Estimates for ideal, clean interfaces

Formula	Method	Remark	Work of separation [J/m²]
hexagonal CdS(112̄0) on top of Rb₂O(110)	estimated r2SCAN+rVV10	-	0.92
TaIr₃(111) on top of La₂Pd₂O₅(110)	estimated r2SCAN+rVV10	this method failed a lab check: work of separation	2.1